Estimates, from a fitted model

# ML-estimated band gap [electron volts]; ML-estimated volume per atom [Å³]; ML-estimated static dielectric constant ε_s; ML-estimated electronic dielectric constant
NdBiMo2O9 = 2.92 14.65 18.9 4.67
GaAsSe3 = 1.82 25.6 15.2 8.3
Sr2Br1.7Cl0.3O (#72) = 5.08 26.2 8.7 3.12
NaDyH2C2SO9 = 6.24 11.47 7.0 2.64
In0.12Ga0.88P = 2.24 20.9 11.3 9.1
Ga0.25B0.75Sb = 1.07 20.2 13.0 12.0
Ni0.3Ba2.7Gd2P4S16 = 2.96 24.4 10.8 4.99
VTeSbO6 = 2.48 13.06 18.3 4.53